Compound  Space group  Case  Method  Activation barrier for hopping [eV]
Sc5Ga2Ge2  Cmce  Sc migration by the interstitial mechanism, path: the easiest  ML-r²SCAN on a learned potential's paths  0.53
Sn6GeO8  P63mc  Sn migration by the vacancy mechanism, charge: 1, path: the easiest  ML-HSE06 on a learned potential's paths  0.91
strontium monoselenide  Fm-3m  Sr_i diffusion, ion charge: 2, path: the easiest  ML-HSE06 on a learned potential's paths  0.88
Ba2CrTaS6  C2/m  Ba_i diffusion, ion charge: 2, path: the easiest  ML-HSE06 on a learned potential's paths  1.22
MgMnO2  Fd-3m  manganese vacancy hopping, ion charge: 3, path: the easiest  ML-r²SCAN on a learned potential's paths  1.03
NaMnTe2  I-42d  sodium vacancy hopping, path: the easiest  ML-r²SCAN on a learned potential's paths  0.21
BeCdTe2  P-4m2  Cd migration by the interstitial mechanism, charge: 2, path: the easiest  ML-HSE06 on a learned potential's paths  0.28
bismuth(III) fluoride  R-3m  F_i diffusion, ion charge: -1, path: the easiest  ML-r²SCAN on a learned potential's paths  0.47